Estimates, from a fitted model

# ML-estimated fundamental gap [eV]; ML-estimated heat of formation [eV/atom]; ML-estimated incompressibility [GPa]; ML-estimated highest phonon frequency [cm⁻¹]
Al2CuAuSe2 (I-4m2): 1.38 -0.50 63 390
LiFe0.98Sc0.02Si2O6: 2.92 -2.70 110 1085
YMoN3: 1.75 -0.99 90 941
Te0.08Se0.92O2: 3.78 -0.83 33 895
Ti0.95Cu0.05O2: 3.13 -3.20 200 822
BeAs2N4: 3.65 -0.09 120 1029
EuGa2Se3.95Te0.05: 2.20 -1.25 37 276
NaCa2As3O10: 5.00 -2.18 76 969
Al3LaO6: 6.49 -3.58 150 896
Y3AlSO9: 6.80 -3.29 140 1116
Cs6EuIn12Te22: 1.32 -0.75 15 199
RbDy2CuS3.8Se0.2: 1.96 -1.87 58 313
GaCoTe3: 0.53 -0.34 39 255
B2MoO11.76Pb6Se0.24: 2.70 -1.71 44 1313
Mg0.2Cu0.8O (Fm-3m): 1.33 -1.22 130 587
FeCr(SeO3)3: 2.43 -1.29 43 898
LiFe3F10: 3.65 -2.63 45 682
KCaPO4: 7.66 -3.02 62 1078
PrYO3: 5.32 -3.84 150 599
Al4GeC4: 2.25 -0.15 170 858
Rb10Ge4Zn4S17: 3.30 -1.15 23 438
BAs0.8Sb0.2: 1.65 -0.09 140 726
cubic Ag0.94Na0.06Br (Fm-3m): 2.62 -0.56 36 126
CdS0.2Te0.8: 1.46 -0.55 46 269
RbSr0.15Ca0.85F3: 10.61 -3.73 47 412
ErSBr: 3.78 -2.29 26 298
InV2BiO8: 2.36 -2.05 90 899
Hf0.68Y0.32O1.909: 5.16 -3.89 170 785
Ca2ZnSb2: 0.71 -0.86 43 226
Hf0.1O3SrZr0.9: 5.44 -3.68 150 794
SrCu2Si2O7: 2.91 -2.47 80 1040
AgEuSbSe3: 1.32 -0.92 39 200